Approximate values: calculated results with some random noise added.

Estimated association energy (E$_F$ at the CBM, positive if bound) for the P–C complex (P$_\text{N}$–C$_\text{N}$) in GaN (approximate HSE): about -0.10 eV.
Q: What is the approximate HSE association energy (Al$_\text{Si}$′ + B$_\text{Si}$′ + h⁺ -> (Al$_\text{Si}$-B$_\text{Si}$)′, positive if bound) for the B–Al complex (B$_\text{Si}$–Al$_\text{Si}$) in Si? A: 0.6 eV.
We consider the Ta–Al complex (Ta$_\text{Sn}$–Al$_\text{Sn}$) in rutile SnO$_2$ (#136), for which the approximate PBE0 association energy (Al$_\text{Sn}$′ + Ta$_\text{Sn}^{•}$ -> (Al$_\text{Sn}$-Ta$_\text{Sn}$)$^{×}$, positive if bound) is 0.3 eV.
Applied to the H–H complex (H$_\text{i}$–H$_\text{i}$) in hexagonal BN, approximate HSE gives the association energy (E$_F$ at the CBM, positive if bound) as about -0.99 eV.
Entry for the Co–C complex (Co$_\text{i}$–C$_\text{Si}$) in Si: approximate HSE association energy (C$_\text{Si}^{×}$ + Co$_\text{i}^{•}$ -> (C$_\text{Si}$-Co$_\text{i}$)$^{•}$, positive if bound) = 0.26 eV.
Based on approximate HSE, the association energy (Be$_\text{B}$′ + H$_\text{i}^{•}$ -> (Be$_\text{B}$-H$_\text{i}$)$^{×}$, positive if bound) for the H–Be complex (H$_\text{i}$–Be$_\text{B}$) in h-BN is estimated at about 2.18 eV.
Result for Al on B's site next to B on N's site in h-BN (P63/mmc) (remark: B_N(+1) may not be converged), approximate r²SCAN level, association energy (Al$_\text{B}^{×}$ + B$_\text{N}^{•}$ -> (Al$_\text{B}$-B$_\text{N}$)$^{•}$, positive if bound): 2.0 eV.
The approximate r²SCAN functional places the association energy (Ba$_\text{Hf}$′ + Cu$_\text{i}^{••}$ -> (Ba$_\text{Hf}$-Cu$_\text{i}$)$^{•}$, positive if bound) for Ba on Hf's site next to interstitial Cu in monoclinic HfO2 (P21/c) at about 0.9 eV.
For reference, the approximate HSE association energy (N$_\text{O}^{×}$ + N$_\text{O}^{×}$ -> (N$_\text{O}$-N$_\text{O}$)$^{×}$, positive if bound) for the N–N complex (N$_\text{O}$–N$_\text{O}$) in Si$_2$N$_2$O (#36) is about 0.2 eV.
Modelling B on Si's site next to P on Si's site in Si2N2O (Cmc21) with approximate PBE0, one finds that the association energy (B$_\text{Si}$′ + P$_\text{Si}^{•}$ -> (B$_\text{Si}$-P$_\text{Si}$)$^{×}$, positive if bound) is about 1.17 eV.
Approximate HSE puts the association energy (Hf$_\text{Ga}^{•}$ + v$_\text{O}^{×}$ -> (Hf$_\text{Ga}$-v$_\text{O}$)$^{•}$, positive if bound) for the vacancy–Hf complex (v$_\text{O}$–Hf$_\text{Ga}$) in β-Ga$_2$O$_3$ at about -0.47 eV.
As for the Si–N complex (Si$_\text{Hf}$–N$_\text{O}$) in ferroelectric orthorhombic HfO$_2$ (remark: N_O–Si_Hf(+5) has rearranged away from the named sites; N_O–Si_Hf(+5) may not be converged; the host may rearrange around N_O(+5); N_O(+5) may not be converged), the association energy (N$_\text{O}^{•••••}$ + Si$_\text{Hf}^{×}$ -> (N$_\text{O}$-Si$_\text{Hf}$)$^{•••••}$, positive if bound) with approximate HSE comes out at 3.1 eV.
The approximate r²SCAN prediction for the association energy (v$_\text{S}^{×}$ + H$_\text{i}^{•}$ -> (v$_\text{S}$-H$_\text{i}$)$^{•}$, positive if bound) of a vacancy of S next to interstitial H in 2H-WS2 (P63/mmc) is about 1.6 eV.
When the vacancy–Si complex (v$_\text{O}$–Si$_\text{Y}$) in cubic Y$_2$O$_3$ is treated with approximate HSE, the association energy (Si$_\text{Y}^{•}$ + v$_\text{O}^{×}$ -> (Si$_\text{Y}$-v$_\text{O}$)$^{•}$, positive if bound) is 0.30 eV.
Question: For the Li–C complex (Li$_\text{i}$–C$_\text{O}$) in α-quartz SiO$_2$ (remark: C_O–Li_i(+1) is lower with its parts further apart), what is the association energy (C$_\text{O}^{×}$ + Li$_\text{i}^{•}$ -> (C$_\text{O}$-Li$_\text{i}$)$^{•}$, positive if bound) in approximate PBE0? Answer: -0.13 eV.
Q: What is the approximate r²SCAN association energy (C$_\text{O}^{••••••}$ + Lu$_\text{Hf}$′ -> (C$_\text{O}$-Lu$_\text{Hf}$)$^{•••••}$, positive if bound) for the Lu–C complex (Lu$_\text{Hf}$–C$_\text{O}$) in monoclinic HfO$_2$ (remark: the host may rearrange around C_O–Lu_Hf(+5); C_O–Lu_Hf(+5) may not be converged; the host may rearrange around C_O(+6); C_O(+6) may not be converged)? A: about 1.5 eV.
Our approximate HSE estimate of the association energy (E$_F$ at midgap, positive if bound) for Mg on Ga's site next to Sn on Ga's site in beta-Ga2O3 (C2/m) is 0.36 eV.
Density functional theory with approximate HSE puts the association energy (Fermi level at the host's own trapped hole's level, positive if bound) for the N–Al complex (N$_\text{O}$–Al$_\text{Ga}$) in monoclinic Ga$_2$O$_3$ (remark: Al_Ga–N_O(+5) may not be converged; the host may rearrange around Al_Ga–N_O(+5)) at 0.11 eV.
